Output of a DFT surrogate for materials that may not exist.

When melt-quenched amorphous Si0.77La0.23OxNy (N/(N+O) = 0.22) is calculated with an ML model of a learned potential, the mass density (ρ) is 3.52 g/cm³.

We ran an ML model of a learned potential on melt-quenched amorphous Si0.51La0.49OxNy (N/(N+O) = 0.4) and found that its mass density (ρ) is 4.86 g/cm³.

When amorphous Zn52Y41Sr7 oxide is calculated with an ML model of a learned potential, the mass density (ρ) is 4.59 g/cm³.

We ran an ML model of a learned potential on melt-quenched amorphous Ti0.52Sr0.37Si0.11O1.63 and found that its mass density (ρ) is 4.16 g/cm³.

We ran an ML model of a learned potential on melt-quenched amorphous Si0.61Al0.39OxNy (N/(N+O) = 0.39) and found that its mass density (ρ) is 2.77 g/cm³.

When melt-quenched amorphous Bi13Ge14S23Se50 is calculated with an ML model of a learned potential, the mass density (ρ) is 4.06 g/cm³.

When melt-quenched amorphous Si0.55Y0.39Ti0.06OxNy (N/(N+O) = 0.14) is calculated with an ML model of a learned potential, the mass density (ρ) is 3.67 g/cm³.

When melt-quenched amorphous Si0.49Mg0.42Ti0.09O1.58 is calculated with an ML model of a learned potential, the mass density (ρ) is 2.64 g/cm³.

We ran an ML model of a learned potential on melt-quenched amorphous Al8As20Te72 and found that its mass density (ρ) is 5.41 g/cm³.

We ran an ML model of a learned potential on a-Mg-Y-Ta-Si-O (cation ratio Mg:Y:Ta:Si = 53:28:12:7) and found that its mass density (ρ) is 4.64 g/cm³.

We ran an ML model of a learned potential on melt-quenched amorphous Si0.71Ta0.25Ti0.04O2.125 and found that its mass density (ρ) is 3.42 g/cm³.

When amorphous Si44Y34Sc18Mg4 oxynitride with 13% N is calculated with an ML model of a learned potential, the mass density (ρ) is 3.78 g/cm³.